These calculated values have been blurred a little, so none is exact.

Density functional theory with approximate r2SCAN meta-GGA puts the E_m (3D, upper bound) for tungsten diffusing interstitially in HfSiO₄ (I4₁/amd, No. 141, zircon-type, +6 charge state) at about 2.1 eV.
We report the approximate r2SCAN meta-GGA E_m (3D, upper bound) for carbon diffusing interstitially in Al₂O₃ (C2/m, No. 12, θ-phase, -2 charge state) as 3.76 eV.
Checked the approximate r2SCAN meta-GGA E_m (3D, upper bound) for P migration by the vacancy mechanism in SiC (P63mc, 4H, on Si's site, paired with a vacancy of Si, charge +1) (remark: The program warned of excitonic_instability at the lowest form or on the highest hop, so an electronic state may not be the lowest; At the highest saddle the closed shell isn't the lowest electronic state; If the spin changes on the way, to 2 unpaired electrons, the barrier in r2SCAN could be as low as 5.53 eV; If the spin changes on the way, to 2 unpaired electrons, the barrier in HSE06 could be as low as 6.24 eV) and got 6.32 eV.
Next is cobalt diffusing interstitially in Al₂O₃ (R3̄c, No. 167, corundum, +1 charge state, unpaired electrons: 2), where approximate r2SCAN meta-GGA puts the E_m (3D, upper bound) at 3.50 eV.
For zirconium-vacancy-assisted migration of zirconium-site gallium in ZrO₂ (P2₁/c, No. 14, monoclinic, -5 charge state) (remark: The guest and the vacancy have formal charges of one sign, so they may repel, and be kept together only by the definition), approximate r2SCAN meta-GGA gives the E_m (3D, upper bound) as 3.10 eV.
The E_m (3D, upper bound) obtained with approximate r2SCAN meta-GGA for palladium diffusing interstitially in YOF (R3̄m, No. 166, rhombohedral, neutral) is about 1.76 eV.
Density functional theory with approximate r2SCAN meta-GGA puts the (1 0 1̄) in-plane migration barrier (upper bound) for lanthanum diffusing interstitially in InGaZnO₄ (P2/m, No. 10, ordered crystalline, +3 charge state) (remark: In r2SCAN another form that isn't compact lies up to 0.5 eV below the one that the barrier counts from) at 2.46 eV.
Density functional theory with approximate r2SCAN meta-GGA puts the E_m (3D, upper bound) for boron diffusing interstitially in Si₂N₂O (Cmc2₁, No. 36, orthorhombic, -1 charge state) at about 4.1 eV.
Turning to aluminum diffusing interstitially in ZnO (P6₃mc, No. 186, wurtzite, +3 charge state) (remark: In r2SCAN a form with the displaced host atom further from the guest, or the host further rearranged, lies up to 0.3 eV below the lowest compact form), the approximate r2SCAN meta-GGA E_m (3D, upper bound) amounts to about 1.55 eV.
Result for hydrogen diffusing interstitially in InGaZnO₄ (P2/m, No. 10, ordered crystalline, +1 charge state), approximate r2SCAN meta-GGA level, E_m (3D, upper bound): about 1.07 eV.
Applied to lanthanum-vacancy-assisted migration of lanthanum-site iron in La₂O₃ (P3̄m1, No. 164, hexagonal, -3 charge state, unpaired electrons: 5), approximate r2SCAN meta-GGA gives the E_m (3D, upper bound) as about 2.4 eV.
Density functional theory with approximate r2SCAN meta-GGA puts the (0 1 0) in-plane migration barrier (upper bound) for Cu migration by the interstitial mechanism in HfO2 (Pca21, polar orthorhombic, charge +2, unpaired electrons: 1) at 2.5 eV.
At the approximate r2SCAN meta-GGA level, the E_m (3D, upper bound) for germanium diffusing interstitially in YF₃ (Pnma, No. 62, orthorhombic, +4 charge state) is 2.1 eV.
The E_m (3D, upper bound) for beryllium diffusing interstitially in InGaZnO₄ (P2/m, No. 10, ordered crystalline, +2 charge state), according to approximate r2SCAN meta-GGA, is 3.5 eV.
